All results below come from a machine-learned surrogate that estimates what the named method would give; none is a calculation or measurement. Some random noise has been added.

Note on Cr at a site normally held by Si as a nearest neighbour of Ca on the Si sublattice in Si3N4 (P63/m) (remark: all defects neutral): pairwise binding energy with ML-estimated HSE06 is 1.8 eV.
The ML-estimated HSE06 data give the binding energy (energy released when two neutral defects form a neutral pair) for a vacancy with the Ba-on-Si substitution as its nearest neighbour in Si (Fd-3m) as about 3.0 eV.
We report the ML-estimated HSE06 total cluster binding energy for a vacancy decorated with one P and one Mg on adjacent substitutional sites in Ge (Fd-3m) (remark: all defects neutral) as about 3.2 eV.
For β-Ga2O3 containing an extra Mn atom between lattice sites and Br occupying one O site as nearest neighbours, ML-estimated HSE06 gives the pair dissociation energy (energy needed to split the neutral pair into isolated neutral defects) as about -1.2 eV.
When a vacant site bordered by two Mg and one P in substitutional positions in Si (Fd-3m) (remark: all defects neutral) is treated with ML-estimated HSE06, the cumulative binding energy is 5.8 eV.
Method: ML-estimated HSE06; property: total binding energy; structure: a vacancy whose nearest neighbours include two C and one Al in silicon (remark: all defects neutral); value: 2.55 eV.
Q: What is the ML-estimated r2SCAN segregation energy per dopant atom for an interface between Na (bcc) and Ge(111) containing Si on a host lattice site (remark: an idealized interface)? A: -0.1 eV.
The ML-estimated r2SCAN+rVV10 relaxed work of separation for In(101) deposited over H at a dose of 9.6e14 cm^-2 on ScB2(10-11) (aluminium diboride structure) (remark: this method has passed no lab check, and failed one on pairs that react) is about 0.40 J/m².
In the case of the In(101)-on-LiF(001) (rock salt structure) interface carrying O at 1.33 monolayer coverage (remark: not checked against measurements), the relaxed film-substrate work of separation from ML-estimated r2SCAN is 0.28 J/m².
The ML-estimated r2SCAN+rVV10 functional places the relaxed interfacial work of separation for an overlayer of In(101) on rock salt-type ZrC(001) with a sheet density of 1.4e15 Cl atoms per cm² at the buried interface (remark: this method has passed no lab check, and failed one on pairs that react) at 1.2 J/m2.
Modelling the Mn interstitial at the plane of contact between Ni3Si (Cu3Au type) and SiGe(001) (remark: an idealized interface) with ML-estimated r2SCAN, one finds that the segregation energy (minimum dopant energy over interface sites minus its energy within the semiconductor) is about -2.9 eV.
Density functional theory with ML-estimated HSE06 puts the pairing energy (isolated neutral defects minus neutral pair, positive if bound) for the 1NN complex of Bi on the Si sublattice with the Mn interstitial in Si at about 0.26 eV.
Next is ZrSiO4(101) (zircon structure) covered first with 1.4e15 P atoms per square centimetre and then with Ni(111) (remark: not checked against measurements), where ML-estimated r2SCAN puts the separation energy per unit area (after relaxation, impurity kept on the side that minimizes the energy) at 0.1 J/m2.
The ML-estimated HSE06 prediction for the defect binding energy (pair and separate parts all uncharged, positive means bound) of substitutional Sn on the Al site as a nearest neighbour of Bi occupying one O site in Al2O3 (R-3c) is 3.8 eV.
